Estimates, from a fitted model

# ML-estimated bulk modulus [GPa]; ML-estimated θ_D [K]; ML-estimated formation enthalpy [eV/atom]
Sb$_{2}$NSi, 48.6 259 -0.07
KAsCS, 14.7 178 -0.28
Ge$_{0.73}$Sn$_{0.27}$Te, 33.7 191 -0.24
Lu$_{2}$Sn$_{6}$Pd, 74 222 -0.57
ErAsO$_{4}$, 144 440 -2.72
Bi$_{2}$BrO, 46.7 141 -0.82
Nd$_{3}$TaFeBr$_{3}$O$_{16}$, 73 316 -1.83
Mn2.43Zn0.47Ca0.12Al1.8612Sc0.1188Si3O12, 183 729 -2.98